Machine-learning estimates, not calculations

crystal & theory & remark & result \\
\hline
cubic Co(100)/hexagonal Hf2S(0001) junction & ML-r2SCAN+rVV10 & - & interface separation energy 4.55 J/m^2 \\
hexagonal La(0001)/trigonal BaMg2As2(0001) junction & ML-r2SCAN+rVV10 & this method failed a lab check: work of separation & interface separation energy 1.32 J/m^2 \\
cubic LuMg(110)/tetragonal MoO2(100) junction & ML-r2SCAN+rVV10 & - & interface separation energy 3.09 J/m^2 \\
Fm-3m InTe(111) on P63/mmc WB2(0001) & ML-r2SCAN+rVV10 & - & interface separation energy 2.42 J/m^2 \\
Pt(001) on BaO(110) (rock salt structure) & ML-r2SCAN+rVV10 & this method failed a lab check: a work of adhesion's change between two substrates & work of interfacial separation per unit area 1.62 J/m^2 \\
cubic Rh(110)/tetragonal La2BiO2(101) junction & ML-r2SCAN+rVV10 & - & interface separation energy 2.6 J/m^2 \\
Al-terminated 211 MAX-structured Nb2AlC(0001)–V(110) interface & ML-r2SCAN+rVV10 & this method has passed no lab check, and failed one on pairs that react & work of interfacial separation per unit area 4.16 J/m^2 \\
rhombohedral Bi2Se3(0001)/cubic Rb2PbCl6(111) junction & ML-r2SCAN+rVV10 & - & interface separation energy 0.22 J/m^2 \\
cubic ZnTe(100)/orthorhombic Na2PtO2(001) junction & ML-r2SCAN+rVV10 & - & interface separation energy 0.65 J/m^2 \\
Pmna PdP2O6(010) on Pnma Ca2SiO4(100) & ML-r2SCAN+rVV10 & - & interface separation energy 0.54 J/m^2 \\
cubic ThGe(100)/cubic Tl2PtCl6(100) junction & ML-r2SCAN+rVV10 & this method failed a lab check: work of separation & interface separation energy 0.6 J/m^2 \\
orthorhombic ZrO2(110)/orthorhombic ScAlO3(100) junction & ML-r2SCAN+rVV10 & - & interface separation energy 2.47 J/m^2 \\
trigonal SrMg2Sb2(0001)/orthorhombic Mg2PN3(100) junction & ML-r2SCAN+rVV10 & - & interface separation energy 0.89 J/m^2 \\
tetragonal Ca4As2O(001)/cubic Cu2O(110) junction & ML-r2SCAN+rVV10 & - & interface separation energy 2 J/m^2 \\
orthorhombic Hf3AlN(010)/cubic NbIr3(110) junction & ML-r2SCAN+rVV10 & - & interface separation energy 5.56 J/m^2 \\
Cmcm YGe(001) on Cmcm SnSe(010) & ML-r2SCAN+rVV10 & this method failed a lab check: work of separation & interface separation energy 0.91 J/m^2 \\